Machine-learned estimates follow: all values approximate what the named method would give, and none is a calculation or measurement. Some random noise has been added.

Next is the 1NN complex of substitutional vanadium on the Ga site with one Au atom in place of a host Ga atom in crystalline InGaZnO4, with Ga and Zn ordered in rows, where ML-estimated HSE06 puts the defect binding energy (pair and separate parts all uncharged, positive means bound) at 3.4 eV.
This section concerns a pair of adjacent defects in monolayer MoS2 comprising substitutional Si on the S site and an adsorbed Cl atom, whose pair binding strength (energy by which the neutral pair lies below its separate neutral constituents) in ML-estimated HSE06 is 3.0 eV.
The ML-estimated HSE06 value of the association energy (energy released on pairing, with all species neutral) for a single Mn interstitial and interstitial O in adjacent positions in the cuprite Cu2O lattice is 2.9 eV.
In the case of Sb occupying one As site with the Se-on-As substitution as its nearest neighbour in zinc-blende GaAs (remark: all defects neutral), the binding energy from ML-estimated HSE06 is about 0.4 eV.
Modelling an extra Cr atom between lattice sites next to S substituting for O in α-Al2O3 with ML-estimated HSE06, one finds that the neutral-pair binding energy (positive when the pair is more stable than its separate neutral parts) is 0.0 eV.
Q: What is the ML-estimated HSE06 binding energy (drop in energy from two distant neutral defects to one neutral pair) for monolayer WS2 with Hf on the W sublattice sitting right next to one Hf atom adsorbed on the sheet? A: about 1.6 eV.
The neutral-pair binding energy (positive when the pair is more stable than its separate neutral parts) for substitutional Bi on the O site directly beside Si substituting for La in rhombohedral LaAlO3, according to ML-estimated HSE06, is 7.5 eV.
In the ML-estimated HSE06 description of Se substituting for C directly beside substitutional Mg on the C site in diamond, the pairing energy (isolated neutral defects minus neutral pair, positive if bound) is 6.66 eV.
ML-estimated HSE06 puts the pairing energy (isolated neutral defects minus neutral pair, positive if bound) for the first-neighbour pair formed by S substituting for O and interstitial O in rutile TiO2 at about 1.2 eV.
Within ML-estimated HSE06, the defect-pair binding energy for a single Nb interstitial taken up by the V_O defect in bixbyite In2O3 (remark: all defects neutral) comes to -0.2 eV.
Checked the ML-estimated HSE06 binding energy (cost of moving the two defects far apart, all species neutral) for the Hf_i defect and an extra Cl atom between lattice sites in adjacent positions in the SrTiO3 (I4/mcm) lattice and got 3.97 eV.
For the first-neighbour pair formed by the P-on-Mo substitution and one C atom in place of a host S atom in monolayer MoS2, ML-estimated HSE06 gives the neutral-state binding energy as 2.4 eV.
Turning to an extra Ru atom between lattice sites and one Hf atom in place of a host Sn atom side by side in rutile SnO2, the ML-estimated HSE06 binding energy (drop in energy from two distant neutral defects to one neutral pair) amounts to about 1.07 eV.
Based on ML-estimated HSE06, the binding energy (cost of moving the two defects far apart, all species neutral) for the H-on-O substitution and a single W interstitial side by side in bixbyite Y2O3 is estimated at about 2.1 eV.
ML-estimated HSE06 puts the pair binding strength (energy by which the neutral pair lies below its separate neutral constituents) for a pair of adjacent defects in bulk hexagonal BN comprising Na on the B sublattice and a vacancy left by a missing N atom at about 6.77 eV.
When a pair of adjacent defects in anatase TiO2 comprising the Sb-on-O substitution and an extra O atom between lattice sites is treated with ML-estimated HSE06, the binding energy (energy released when two neutral defects form a neutral pair) is about 2.7 eV.
For the nearest-neighbour configuration of an interstitial Mo atom and Bi occupying one Sn site in rutile SnO2 (remark: all defects neutral), the ML-estimated HSE06 pair binding energy is 1.3 eV.
For a system consisting of a single Si atom replacing O next to one Al atom in an interstitial position in fluorite CeO2 (remark: all defects neutral), the ML-estimated HSE06 defect-defect binding energy is about 1.2 eV.
